BaSrSb2Te5 (space group Cmcm), (110) surface by ML-DFT (r2SCAN) -> γ_surf 0.27 J/m2
(001)-oriented bismuth orthoborate surface (space group P21/m, monoclinic), from the bulk band edges by ML-hybrid DFT (HSE06) -> ionization energy 6.11 eV
MoCdTeO6 (2L) by ML-r2SCAN+rVV10 (remark: this method failed a lab check) -> work of separation 0.552 J/m2
SrGeTeO6 (space group P312, trigonal), O interstitial by ML-r2SCAN with HSE06 band edges (remark: further charges may be stable) -> acceptor ionization energy (0/1-) 3.78 eV
PdSn2O4 (space group P42/mbc, tetragonal), neutral Sn vacancy, Sn-rich conditions by ML-DFT (r2SCAN) -> formation enthalpy 4.12 eV
Sc3Si5 contact to N-terminated diamond(110) by ML-r2SCAN with HSE06 band edges (remark: this method failed a lab check) -> n-type Schottky barrier 2.43 eV
Sb2(SO4)3 (space group R-3c) by ML-hybrid DFT (HSE06) -> estimated electronic band gap 5.33 eV
LaAlN2 (space group I-42d, tetragonal) by ML-DFT (r2SCAN) (remark: without LO-TO splitting) -> highest optical phonon frequency at Γ 727 cm-1
NbBeCSb (space group P4/nmm, tetragonal) by ML-hybrid DFT (HSE06) -> estimated electronic band gap 0.00 eV
(131)-oriented BaRu2C2 surface (space group Fddd, orthorhombic) by ML-DFT (r2SCAN) -> γ_surf 1.20 J/m2
monolayer indium monoselenide contacted by nickel disilicide (110) by ML-r2SCAN+rVV10 -> ideal work of separation (unrelaxed) 0.33 J/m2
bilayer NbFeTe3 by ML-r2SCAN+rVV10 (remark: this method failed a lab check) -> work of separation 0.336 J/m2
Pt3W/zirconia interface by ML-DFT (r2SCAN) (remark: a learned potential made the glass; this method failed a lab check) -> eWF 4.72 eV
MgAuSb (space group I-4c2, tetragonal) by ML-r2SCAN+rVV10 -> formation energy -0.40 eV atom⁻¹
Nd8SiGeAs4S2 (space group Amm2, orthorhombic) by ML-r2SCAN+rVV10 (remark: 4f levels left out) -> estimated electronic band gap 0.00 eV
Pn-3m Cu2O(110) on F-43m SiGe(110) by ML-r2SCAN+rVV10 with HSE06 band edges -> valence band lineup (film measured from the substrate) -0.90 eV
YW2O6 (space group C2/m, monoclinic) by ML-r2SCAN+U -> shear modulus G 67 GPa
(100)-oriented SrNi2V2O8 surface (space group I41cd, tetragonal), from the bulk band edges by ML-hybrid DFT (HSE06) -> ionization energy 7.99 eV
zinc chromite (100)/ytterbium(100) by ML-r2SCAN+rVV10 (remark: this method failed a lab check) -> work of separation 4.00 J/m2
P21/c HfO2(111) on R-3m SrZrN2(10-14) by ML-r2SCAN+rVV10 (remark: this method failed a lab check) -> work of separation 1.36 J/m2
monolayer molybdenum disulfide contacted by indium(001) by ML-r2SCAN+rVV10 with HSE06 band edges (remark: this method failed a lab check) -> n-type Schottky barrier 0.34 eV
Ga2S3 (space group I41/amd), (100) surface, from the bulk band edges by ML-hybrid DFT (HSE06) -> ionization energy 6.59 eV
(201)-oriented Er8In7GaRh8 surface (space group P-4, tetragonal) by ML-BEEF-vdW, on RPBE's structures -> BEEF-vdW hydrogen adsorption energy E_ads -0.53 eV
GePd3P8 (space group R-3, rhombohedral) by ML-DFT (r2SCAN) -> estimated electronic band gap 0.00 eV